# Predictions of a model fitted to DFT for possibly hypothetical materials (not simulated directly)

* Si0.90625Ge0.09375/Si0.875Ge0.125 on GaAs(001): ML-HSE06+SOC (remark: this method failed a lab check) barrier height for electrons going from Si₀.₉₀₆₂₅Ge₀.₀₉₃₇₅ to Si₀.₈₇₅Ge₀.₁₂₅ 0.03 eV
* YPt₂Si(150) in Cmcm: ML-r2SCAN+rVV10 work function Φ 4.09 eV
* GaSb/ZnMgTe (56.25% Zn) grown on InAs₀.₁₂₅P₀.₈₇₅(001): ML-HSE06+SOC (remark: this method failed a lab check) barrier height for electrons going from GaSb to Zn₀.₅₆₂₅Mg₀.₄₃₇₅Te 0.41 eV
* Mg-terminated cubic perovskite-structured KMgF₃(001)–Au(111) interface: ML-r2SCAN+rVV10 (remark: this method failed a lab check) work of separation (WoS) 0.48 J m⁻²
* NaAcOSe in P4/nmm: ML-r²SCAN high-frequency relative permittivity 4.51
* glassy SnO₂-In₂O₃-GeO₂-WO₃ (30.1 mol% GeO₂, 22 mol% WO₃ and 15.6 mol% In₂O₃, balance SnO₂): ML-r2SCAN with HSE06's shift (remark: a learned potential made the glass; this method failed a lab check) predicted Tauc bandgap E_g 3.59 eV
* ErBi on AlGaN2(000-1): ML-r²SCAN specific interface energy γ_i 0.62 J m⁻²
* glassy Ga₁₄S₂₄Sb₂₇Se₃₅: ML-r2SCAN+rVV10 (remark: a learned potential made the glass) Young's modulus 25.0 GPa
* YNi2Hf2 in I4/mmm: ML-r²SCAN shear modulus G 38.4 GPa
* CdZnS₂ in Pmn2₁, Cd-site vacancy (VCd), defect formation energy minimized over growth conditions: ML-r2SCAN+rVV10 with HSE06 band edges (remark: further charges may be stable) defect formation energy at mid-gap 1.59 eV
* Sr₆Rh(CN₂)₂N₃ in P2₁2₁2: ML-r²SCAN formation energy per atom -0.86 eV atom⁻¹
* I-42d ZnSnAs2(110) on P63mc PbI2(0001) [4H polytype]: ML-r2SCAN+rVV10 with HSE06 band edges barrier height for holes going from ZnSnAs₂ to PbI₂ 1.55 eV